Surrogate-model predictions

film of WC(10$\bar{1}$1) on K$_2$PtS$_2$(011) by estimated r2SCAN+rVV10 (remark: this method failed a lab check: work of separation) → interfacial work of separation 0.88 J m⁻²
Cmcm BaPd(111) on Fm-3m Pt(110) by estimated r2SCAN+rVV10 → interfacial work of separation 3.23 J m⁻²
film of Ag$_2$O(100) on BaS(100) by estimated r2SCAN+rVV10 → interfacial work of separation 1.76 J m⁻²
film of Te(10$\bar{1}$0) on trigonal GeO$_2$(10$\bar{1}$1) by estimated r2SCAN+rVV10 → interfacial work of separation 0.6 J m⁻²
Fm-3m Pd(100) on Pbam Y4C5(010) by estimated r2SCAN+rVV10 → interfacial work of separation 3.69 J m⁻²
R-3 Ba2BiSbO6(01-12) on Pnnm RuAs2(101) by estimated r2SCAN+rVV10 → interfacial work of separation 0.94 J m⁻²
F-43m ZnS(110) on P21/c La2Si2O7(011) by estimated r2SCAN+rVV10 → interfacial work of separation 0.75 J m⁻²
film of PtF$_4$(100) on RbCl(100) by estimated r2SCAN+rVV10 → interfacial work of separation 0.42 J m⁻²
AgMg(110) on CaTiO3(001) (orthorhombic perovskite structure) by estimated r2SCAN+rVV10 (remark: this method failed a lab check: a work of adhesion's change between two substrates) → interfacial work of separation 1.09 J m⁻²
film of Ta(110) on BaAgP(0001) by estimated r2SCAN+rVV10 (remark: this method failed a lab check: work of separation) → interfacial work of separation 0.79 J m⁻²
film of Ag$_2$F(01$\bar{1}$1) on HoNiSb(110) by estimated r2SCAN+rVV10 (remark: this method failed a lab check: work of separation) → interfacial work of separation 2.14 J m⁻²
P63/mmc Re(10-10) on P4/mmm FePt(101) by estimated r2SCAN+rVV10 → interfacial work of separation 4.77 J m⁻²
P63/mmc Ta2GaC(0001) on Fm-3m LuS(100) by estimated r2SCAN+rVV10 → interfacial work of separation 2.47 J m⁻²
Imma BaAg2(011) on P63/mmc Dy(0001) by estimated r2SCAN+rVV10 → interfacial work of separation 1.49 J m⁻²
Sc(0001) on top of Mo-terminated Mo$_2$B(001) by estimated r2SCAN+rVV10 (remark: this method has passed no lab check, and failed one on pairs that react) → interfacial work of separation 4.15 J m⁻²
film of BiSe$_2$(100) on BeS(110) by estimated r2SCAN+rVV10 → interfacial work of separation 0.43 J m⁻²
film of LaZn$_5$(10$\bar{1}$0) on B$_{13}$C$_2$(01$\bar{1}$2) by estimated r2SCAN+rVV10 → interfacial work of separation 3.63 J m⁻²
film of CuTe(001) on Sr$_3$Ti$_2$O$_7$(001) by estimated r2SCAN+rVV10 (remark: this method failed a lab check: work of separation) → interfacial work of separation 0.33 J m⁻²
Cmcm CaTi2O4(021) on Fm-3m TaN(100) by estimated r2SCAN+rVV10 → interfacial work of separation 2.88 J m⁻²
film of RhTe(10$\bar{1}$0) on NbSi$_2$(10$\bar{1}$0) by estimated r2SCAN+rVV10 → interfacial work of separation 2.11 J m⁻²
film of HfMo$_2$(111) on KHgF$_3$(110) by estimated r2SCAN+rVV10 (remark: this method failed a lab check: work of separation) → interfacial work of separation 4 J m⁻²
film of PaAs(100) on PdTe(10$\bar{1}$1) by estimated r2SCAN+rVV10 → interfacial work of separation 1.78 J m⁻²
film of Zr(0001) on CuInSe$_2$(101) by estimated r2SCAN+rVV10 (remark: this method failed a lab check: work of separation) → interfacial work of separation 2.87 J m⁻²
V(110) on top of Li$_2$O(110) by estimated r2SCAN+rVV10 (remark: this method failed a lab check: a work of adhesion's change between two substrates) → interfacial work of separation 1.59 J m⁻²
film of TaB(001) on Cu$_2$SnS$_3$(010) by estimated r2SCAN+rVV10 (remark: this method failed a lab check: work of separation) → interfacial work of separation 2.7 J m⁻²
I4/mcm TiSb2(101) on I4/mcm CuAl2(110) by estimated r2SCAN+rVV10 → interfacial work of separation 1.58 J m⁻²
film of Ba$_2$BiSbO$_6$(0001) on BaPbO$_3$(110) by estimated r2SCAN+rVV10 → interfacial work of separation 1.32 J m⁻²
P6/mmm YbSi2(11-20) on P213 PdGa(100) by estimated r2SCAN+rVV10 → interfacial work of separation 1.89 J m⁻²
Pt(001) on top of Ta$_2$Si(101) by estimated r2SCAN+rVV10 (remark: this method has passed no lab check, and failed one on pairs that react) → interfacial work of separation 5.34 J m⁻²
film of ScSi(111) on RbDyO$_2$(10$\bar{1}$4) by estimated r2SCAN+rVV10 (remark: this method failed a lab check: work of separation) → interfacial work of separation 1.02 J m⁻²
Ru(0001) on top of AlF$_3$(01$\bar{1}$2) by estimated r2SCAN+rVV10 (remark: this method failed a lab check: a work of adhesion's change between two substrates) → interfacial work of separation 0.45 J m⁻²
film of Ni$_3$P(110) on PbS(110) by estimated r2SCAN+rVV10 (remark: this method failed a lab check: work of separation) → interfacial work of separation 1.3 J m⁻²